# ML estimates for known or invented materials

Within ML-r2SCAN+rVV10 with HSE06 band edges, Ca-terminated CaSnO3(010) (orthorhombic perovskite structure) with a Pb(001) overlayer is found to have an n-type Schottky barrier of 0.77 eV.
BrCl3Th in Cmcm, No. 63 was studied in ML-DFT-HSE06, where its predicted VBM–CBM gap equals 4.74 eV.
AlAuHf2 in P4/mmm, No. 123 was studied in ML-DFT-r2SCAN, where its Drude plasma energy ħΩ_p equals 5.06 eV.
P-3m1 MgI2(0001) on P63/mmc Mg(0001), fit 2 was studied in ML-r2SCAN+rVV10 (remark: this method failed a lab check), where its ideal work of separation equals 0.22 J/m^2.
Within ML-HSE06 + spin-orbit coupling, the interface of Al0.875Ga0.125P0.6875Sb0.3125 with AlAs0.5625P0.4375, (001) orientation, at the in-plane lattice constant of AlAs0.875Sb0.125 (remark: this method failed a lab check) is found to have an Ev(Al0.875Ga0.125P0.6875Sb0.3125) - Ev(AlAs0.5625P0.4375) of 0.47 eV.
Fe4In2O24Pu3SSe2 in I4mm, No. 107 was studied in ML-DFT-HSE06, where its predicted VBM–CBM gap equals 2.42 eV.
RhPb on β-Ga2O3(010) was studied in ML-DFT-r2SCAN, where its specific interface energy γi equals 1.50 J/m^2.
a-Te0.44Al0.39Hf0.17O1.805 was studied in ML-r2SCAN+rVV10 (remark: a learned potential made the glass), where its Young's modulus equals 80 GPa.